Machine-learning estimates, not calculations

When I4/mmm Y2BiO2(001) on P-3m1 HfTe2(0001) is calculated with ML-predicted r2SCAN+rVV10, the work of separation per unit area is 1.69 J/m2.
We ran ML-predicted r2SCAN+rVV10 on trigonal SnSe2(0001) with a pyrite-type PdSb2(100) overlayer (remark: this method failed a lab check: work of separation) and found that its work of separation per unit area is 0.36 J/m2.